Estimates for ideal, clean interfaces

Pnma IrSi(101) on P6/mmm FeSn(20-21); ML-predicted r2SCAN+rVV10; ideal work of separation: 2.42 J/m²
Fm-3m LaS(100) on Pa-3 PtP2(100); ML-predicted r2SCAN+rVV10 (remark: this method failed a lab check: work of separation); ideal work of separation: 2.55 J/m²
V$_3$B$_2$(100)/InF$_3$(01-12) stack; ML-predicted r2SCAN+rVV10 (remark: this method failed a lab check: work of separation); ideal work of separation: 2.39 J/m²
CrGeTe$_3$(0001)/hexagonal BN(0001) stack; ML-predicted r2SCAN+rVV10; ideal work of separation: 0.3 J/m²
Ba$_2$ZnN$_2$(101)/GdTaO$_4$(010) stack; ML-predicted r2SCAN+rVV10; ideal work of separation: 0.45 J/m²
PrPt$_2$(100)/Hf$_3$Al$_3$C$_5$(0001) stack; ML-predicted r2SCAN+rVV10; ideal work of separation: 3.24 J/m²
NiSi(011)/LaNbO$_4$(110) stack; ML-predicted r2SCAN+rVV10 (remark: this method failed a lab check: work of separation); ideal work of separation: 1.15 J/m²
Pd$_{13}$Te$_3$(100)/YNiBi(100) stack; ML-predicted r2SCAN+rVV10 (remark: this method failed a lab check: work of separation); ideal work of separation: 2.5 J/m²
Cmcm NiB(010) on Fm-3m InTe(100); ML-predicted r2SCAN+rVV10; ideal work of separation: 1.1 J/m²
ZrSiS(001)/FePt(001) stack; ML-predicted r2SCAN+rVV10; ideal work of separation: 2.07 J/m²
Ag(110)/Ti$_2$N(111) stack; ML-predicted r2SCAN+rVV10; ideal work of separation: 2.53 J/m²
HoTl(110)/KNdS$_2$(10-14) stack; ML-predicted r2SCAN+rVV10 (remark: this method failed a lab check: work of separation); ideal work of separation: 0.88 J/m²
Pt(110)/SrHg(110) stack; ML-predicted r2SCAN+rVV10; ideal work of separation: 3.56 J/m²
AlSb(110)/Cu$_2$SnS$_3$(010) stack; ML-predicted r2SCAN+rVV10; ideal work of separation: 1 J/m²
SnSe(100) [Pnma]/Y$_2$SiO$_5$(11-1) stack; ML-predicted r2SCAN+rVV10; ideal work of separation: 0.69 J/m²
Ni(100)/In$_2$Ge$_2$O$_7$(010) stack; ML-predicted r2SCAN+rVV10 (remark: this method failed a lab check: work of separation); ideal work of separation: 1.75 J/m²